Machine-learning estimates, not calculations

Task: estimate the ML-predicted HSE06 result for migration of interstitial Ga in In2O3 in Ia-3 (bixbyite, charge +3).
Answer: kinetic barrier to long-range diffusion 1.03 eV

Task: estimate the estimated r2SCAN result for Sb in interstitial configuration, q = +3 in ZrO2 (tetragonal).
Answer: migration barrier 1.87 eV

Q: What does ML-r2SCAN give for migration of interstitial S in GeO2 in P42/mnm (rutile, charge 0)?
A: The migration barrier is 0.8 eV.

Q: What does estimated HSE06 give for interstitially diffusing Ta with charge +5 in La2O3 in P-3m1 (hexagonal)?
A: The energy barrier for diffusion (excluding formation) is 1.88 eV.

Q: What does ML-predicted r2SCAN give for tantalum hopping via vacancies in GaSb in F-43m (zinc-blende, on Ga's site, paired with a vacancy of Ga, charge -1)?
A: The migration barrier is 1.98 eV.

Task: estimate the ML-r²SCAN result for diffusion of carbon-site vanadium via carbon vacancies in carbon in Fd-3m, No. 227 (diamond-cubic, singly negative).
Answer: migration barrier 7.42 eV

Q: What does ML-r2SCAN give for Zr interstitial in charge state +4 in YOF (rhombohedral)?
A: The migration barrier is 2.44 eV.

Q: What does ML-r2SCAN give for C substituting O and migrating via a O vacancy [-2] in wurtzite BeO?
A: The long-range migration barrier is 5.02 eV.